Learned estimates of DFT results for known or invented materials (not simulated directly).

SrGeO3/LaAlO3 on SrTiO3(001) / an ML model of a dielectric-dependent hybrid+SOC (remark: this method failed a lab check) / barrier height for holes going from the first layer to the second layer: 0.0 eV
YAgAl3 (#119) / ML-r2SCAN / formation energy per atom: -0.4 eV per atom